Approximate values from a learned model for known or invented materials (not calculations)

Zr3Ga3Al2 [P6_3/mcm, #193] / ML-r2SCAN meta-GGA / bare plasma frequency ω_pl: 2.7 eV
Sc6PtSb2 [P-62m, #189] / ML-r2SCAN meta-GGA / bare plasma frequency ω_pl: 2.2 eV
MgCoSn [P4/nmm, #129] / ML-r2SCAN meta-GGA / bare plasma frequency ω_pl: 3.4 eV
Er2Sc3S6 [C2/m, #12] / ML-r2SCAN meta-GGA / bare plasma frequency ω_pl: 4.4 eV
Zr2Ta5NbAsC6 [P3m1] / ML-r2SCAN meta-GGA / bare plasma frequency ω_pl: 3.8 eV
Ti6Fe5Ni [Cmmm, #65] / ML-r2SCAN meta-GGA / bare plasma frequency ω_pl: 4.2 eV
TiTa4C5 [R-3m, #166] / ML-r2SCAN meta-GGA / bare plasma frequency ω_pl: 6.5 eV
Ru2PtRh3 [Cm, #8] / ML-r2SCAN meta-GGA / bare plasma frequency ω_pl: 6.4 eV
YGa2CoAg2 [P4/mmm, #123] / ML-r2SCAN meta-GGA / bare plasma frequency ω_pl: 4.0 eV
CaPd11 [P6/mmm, #191] / ML-r2SCAN meta-GGA / bare plasma frequency ω_pl: 4.3 eV
UCu2As2 [I4/mmm] / ML-r2SCAN meta-GGA / bare plasma frequency ω_pl: 2.8 eV
Ni2Cu4Au3 [C2/m, #12] / ML-r2SCAN meta-GGA / bare plasma frequency ω_pl: 5.5 eV